# Machine-learning estimates (not simulated directly)

Crystal	Symmetry	Case	Functional	Anharmonic phonon line width in % of frequency (heat-capacity-weighted average)
In2Al3N5	C2	temp. 300 K	ML-r²SCAN	0.34
BaSrI4O12	Pnnn	temp. 300 K	ML-r²SCAN	3.73
KSr2F5	Imma	at 300 K	ML-r²SCAN	4.53
BiYO3	Pnma	temp. 300 K	ML-r²SCAN	3.34
SrEu2PdO5	P4/mbm	temp. 300 K	ML-r²SCAN	4.97
CaZnNiF6	P-31c	temp. 300 K	ML-r2SCAN+U	2.46
Y2Sc3Mn17Te3O42	P42nm	temp. 300 K	ML-r2SCAN+U	1.87
AgCuIn2Te4	I-42m	at 300 K	ML-r2SCAN+rVV10	2.45
Hf2ZrBeCu2Pd3S12	Imma	temp. 300 K	ML-r²SCAN	2.28
FeAlSe3	Pna21	at 300 K	ML-r²SCAN	1.04
RaNb2O6	Fd-3m	temp. 300 K	ML-r²SCAN	5.93
LiSc2NbO6	P21/c	temp. 300 K	ML-r²SCAN	4.84
K2CaSe2	Ibam	temp. 300 K	ML-r2SCAN+rVV10	3.67
K6Cd4HgTe5S3	P3m1	temp. 300 K	ML-r2SCAN+rVV10	4.80
Ba2MnNiGa2F14	C2/c	temp. 300 K	ML-r2SCAN+U	4.54
TlZrO4	P-1	temp. 300 K	ML-r²SCAN	3.17